Surrogate-model predictions

crystal	system	theory	binding energy (positive if they attract) (F_S(+1) + F_i(-1) → F_S–F_i(0)) [eV]
2H-WS2	F on S's site next to interstitial F	surrogate HSE06	1.37